Machine-learning estimates, not calculations

1. zinc-blende CdTe, Br_Te–Na_Cd center: ML-estimated hybrid DFT (HSE06) Eb for Br_Te¹⁺ + Na_Cd¹⁻ → (Br_Te–Na_Cd)⁰ (positive means attraction) 0.74 eV
2. polar orthorhombic HfO2 (space group Pca21), Nb_Hf–Sr_Hf center: surrogate hybrid DFT (HSE06) Eb for Nb_Hf¹⁺ + Sr_Hf⁰ → (Nb_Hf–Sr_Hf)¹⁺ (positive means attraction) 0.36 eV
3. cubic In2O3, Na_In–Te_O center: ML-hybrid DFT (HSE06) Eb for Na_In⁰ + Te_O²⁺ → (Na_In–Te_O)²⁺ (positive means attraction) 4.39 eV
4. m-ZrO2, Al_Zr–Ta_Zr center: ML-predicted hybrid DFT (HSE06) Eb for Al_Zr¹⁻ + Ta_Zr¹⁺ → (Al_Zr–Ta_Zr)⁰ (positive means attraction) 0.34 eV
5. β-Si3N4 (space group P63/m), Sn on Si's site next to interstitial Cr: ML-predicted hybrid DFT (HSE06) Eb for Sn_Si²⁻ + Cr_i¹⁺ → (Sn_Si–Cr_i)¹⁻ (positive means attraction) 2.31 eV
6. wurtzite GaN (space group P63mc), In on Ga's site next to a vacancy of Ga: ML-predicted hybrid DFT (HSE06) Eb for In_Ga⁰ + v_Ga¹⁻ → (In_Ga–v_Ga)¹⁻ (positive means attraction) 0.14 eV
7. beta-Ga2O3 (space group C2/m), C_O–Mn_i center: estimated hybrid DFT (HSE06) Eb for C_O¹⁺ + Mn_i²⁺ → (C_O–Mn_i)³⁺ (positive means attraction) 0.68 eV
8. cubic Y2O3 (space group Ia-3), P on O's site next to W on Y's site: estimated hybrid DFT (HSE06) Eb for P_O³⁺ + W_Y³⁺ → (P_O–W_Y)⁶⁺ (positive means attraction) -0.89 eV